Cd on AlN(000-1) by ML-r2SCAN with HSE06 band edges (remark: this method failed a lab check) => Φ_Bn 3.8 eV